Estimated by a model fitted to DFT

Fe replacing a Ga atom paired with Te replacing an O atom in β-Ga2O3 was studied in ML-HSE06 (remark: shallow levels aren't counted), where its +4/+2 charge-state transition energy above the VBM equals 0.86 eV.
Within surrogate HSE06, a complex of a Mo atom occupying a B site and a vacant B site in cubic BN (remark: shallow levels aren't counted) is found to have a transition level above valence band (+1/0) of 1.62 eV.
Within ML-predicted HSE06, S at a site normally held by Se in the first coordination shell of the F_Se substitutional defect in 2H-WSe2 (remark: shallow levels aren't counted) is found to have a thermodynamic 0/-1 level above the valence band of 1.35 eV.
The nearest-neighbour configuration of one Na atom in an interstitial position and F at an interstitial site in α-quartz SiO2 was studied in surrogate HSE06 (remark: shallow levels aren't counted), where its thermodynamic 0/-2 level above the valence band equals 7.52 eV.
Within surrogate HSE06, the Si_O-Sr_Hf complex in polar orthorhombic HfO2 (remark: shallow levels aren't counted) is found to have a ε(+2/0) above the valence band maximum of 3.2 eV.
One Ag atom in place of a host In atom paired with Cd at a site normally held by In at nearest-neighbour distance in InGaZnO4 [P2/m] (an ordered alloy) was studied in ML-estimated HSE06 (remark: shallow levels aren't counted), where its transition level above valence band (-2/-3) equals 1.87 eV.
Within ML-predicted HSE06, a missing aluminum atom beside titanium at a lanthanum site in rhombohedral LaAlO3 [R-3c] (remark: shallow levels aren't counted) is found to have a +1/-2 thermodynamic level (from VBM) of 1 eV.
Within ML-estimated HSE06, Zn on the Ga site beside W substituting for Ga in wurtzite GaN [P63mc] (remark: shallow levels aren't counted) is found to have a ε(+1/0) − E_V of 2.36 eV.